ML-r2SCAN with hybrid band edges gives amorphous Al0.6Lu0.4O1.5 on 4H-SiC (remark: a learned potential made the glass; this method failed a lab check) a conduction band offset (barrier for electrons) of 0.74 eV.

ML-HSE06 predicts that monoclinic LiBe2AlSn4S8Cl8 in Cc, No. 9 has an estimated band gap of 2.95 eV.